RbYO2 [R-3m]
functional: ML-r2SCAN shifted to the HSE06 gap
no(589 nm): 1.86

Y3SAu2In3 [P-62m]
functional: ML-r2SCAN
ΔHf (incl. SOC): -1.03 eV per atom